# Neural-network predictions for materials that may not exist (not calculations)

crystal & symmetry & case & method & result \\
\hline
Ti$_{5}$IrSe$_{8}$ & P2/m, monoclinic & (101)-oriented surface & ML-RPBE & DFT (RPBE) adsorption energy for S* -0.8 eV \\
Ti$_{6}$AlC$_{4}$ & Cmcm, orthorhombic & (021)-oriented surface & ML-r2SCAN & CH$_{3}$ adsorption energy (r2SCAN) -0.5 eV \\
Pb2Si15O32 & P1 & (01-1) surface & ML-RPBE & DFT (RPBE) adsorption energy for H* -0.3 eV \\
Ti3AuSb5 & C2/m & (20-1) surface & ML-r2SCAN & ΔE_Cl* (r2SCAN) -1.2 eV \\
TiAl & P4/mmm & (103) surface & ML-RPBE & DFT (RPBE) adsorption energy for S* -2.7 eV \\
Ni$_{2}$Te$_{3}$O$_{8}$ & C2/c, monoclinic & (110)-oriented surface & ML-RPBE & ΔE$_{ads}$(CO) at the RPBE level -0.3 eV \\
LaCu$_{2}$ & Fd-3m, cubic & (100)-oriented surface & ML-BEEF-vdW, on RPBE's structures & energy of adsorption E$_{ad}$ of hydrogen at the BEEF-vdW level -0.5 eV \\
Sr$_{8}$NAs$_{2}$ & C2/m, monoclinic & (51-1)-oriented surface & an ML model of the study of adsorption in HSE06 (starting from r2SCAN's structures) & E$_{ads}$ of H$_{2}$O (HSE06) -0.9 eV \\
Mg$_{2}$InIr$_{5}$B$_{2}$ & P4/mbm, tetragonal & (100)-oriented surface & ML-RPBE & DFT (RPBE) adsorption energy for O* -0.1 eV \\
Hf$_{2}$BC & Cmcm, orthorhombic & (021)-oriented surface & an ML model of the study of adsorption in HSE06+D4 (starting from r2SCAN's structures) & H adsorption energy (HSE06+D4) -1.3 eV \\
KRbZr$_{6}$Te$_{4}$ & P-4, tetragonal & (110)-oriented surface & ML-r2SCAN & CO adsorption energy (r2SCAN) -2.2 eV \\
Fe$_{2}$RhAl$_{4}$ & P2/m, monoclinic & (310)-oriented surface & an ML model of the study of adsorption in HSE06+D4 (starting from r2SCAN's structures) & O adsorption energy (HSE06+D4) -1.5 eV \\
Ca$_{4}$RuO$_{6}$ & R-3c, rhombohedral & (10-14)-oriented surface & an ML model of the study of adsorption in HSE06 (starting from r2SCAN's structures) & adsorption energy E$_{ads}$ of H at the HSE06 level -0.7 eV \\
SrAc$_{2}$O$_{4}$ & Cmcm, orthorhombic & (130)-oriented surface & ML-RPBE & DFT (RPBE) adsorption energy for C* 4.5 eV \\
Pd$_{2}$NiHg & I4/mmm, tetragonal & (114)-oriented surface & ML-RPBE & DFT (RPBE) adsorption energy for H* -0.3 eV \\
GaIn$_{2}$GeSiAs$_{3}$ & R3m, rhombohedral & (11-26)-oriented surface & ML-RPBE & DFT (RPBE) adsorption energy for N* 0.6 eV \\